Estimated by a model fitted to DFT

| Compound | Symmetry | Case | Method | Result |
|---|---|---|---|---|
| o-HfO2 | Pca21 | B on the Hf sublattice and a single Nb atom replacing Hf on neighbouring sites | estimated HSE06 | complex binding energy, B_Hf(-1) + Nb_Hf(-1) → B_Hf–Nb_Hf(-2) 0.13 eV |
| rock-salt MgO | - | F occupying one O site in the first coordination shell of one Nb atom in place of a host Mg atom | ML-predicted HSE06 | binding energy (positive if they attract) (F_O(+1) + Nb_Mg(+2) → F_O–Nb_Mg(+3)) -0.97 eV |
| α-Al2O3 | - | Ta at an Al site beside F substituting for O | ML-HSE06 | binding energy (positive if they attract) (between neutral defects) 1.8 eV |
| beta-Ga2O3 | C2/m | Ca on the Ga sublattice paired with the Mo-on-Ga substitution at nearest-neighbour distance | ML-HSE06 | binding energy for all-neutral constituents 2.9 eV |
| wurtzite GaN | - | C in place of one Ga atom next to Sr in place of one Ga atom | surrogate HSE06 | reaction energy gain for C_Ga(+1) + Sr_Ga(+1) → C_Ga–Sr_Ga(+2) 1.38 eV |
| SiGe, ordered as zinc blende (the real alloy is random) | - | B on Si's site next to P on Ge's site | ML-HSE06 | binding energy evaluated at mid-gap 0.3 eV |
| rhombohedral LaAlO3 | - | Mo-on-Al substitution as a nearest neighbour of Sc substituting for Al | surrogate HSE06 | binding energy (positive if they attract) (between neutral defects) 0.1 eV |
| 2H-WSe2 | P63/mmc | single Nb atom replacing W immediately neighbouring Ti substituting for W | ML-HSE06 | binding energy (positive if they attract) (Nb_W(-1) + Ti_W(-1) → Nb_W–Ti_W(-2)) -0.53 eV |